C12H9Br2IN2Zn (P-1) by ML-r2SCAN+rVV10 → hole effective mass 5.2 m_e
Nb12Cr3SiSe6S18 (Pm) by ML-HSE06 → estimated band gap Eg 0.00 eV
TiTe2/monolayer MoSSe (Se side down) junction by ML-r2SCAN+rVV10 → work of adhesion W_adh for rigid separation 0.28 J/m^2
Ga2AsSb(001) covered by ErBi by ML-r²SCAN → areal energy density of the interface 0.07 J/m^2
Ba3VO6 (Cmc21), T = 300 K by ML-r2SCAN+U → monoisotopic lattice thermal conductivity 1.20 W/m·K
ScPt8(211) (I4/mmm) by ML-r²SCAN → electron work function 4.90 eV
CsAuCl3(321) (I4/mmm), from the bulk band edges by ML-r2SCAN+rVV10 → ionization potential (IP) 6.13 eV
PbPr2Si2Se8 (Cc), neutral Se vacancy, Se-rich by ML-HSE06 → E_form 2.08 eV
potassium zirconate (K2ZrO3) (Cmcm), (100) facet by ML-r2SCAN+rVV10 → ionization potential (IP) 3.90 eV
SiO2(100) (P41212) deposited on cubic CsF(110) by ML-r2SCAN+rVV10 with HSE06 band edges → valence band discontinuity ΔEv (positive if higher in SiO2) -0.64 eV
cubic dititanium carbide, migration of the Ti vacancy, path: the easiest by ML-r2SCAN on a learned potential's paths → migration energy 2.70 eV
amorphous Ta65Pb35 oxide by ML-r2SCAN with HSE06's shift (remark: a learned potential made the glass; this method failed a lab check) → estimated Tauc bandgap Eg 4.17 eV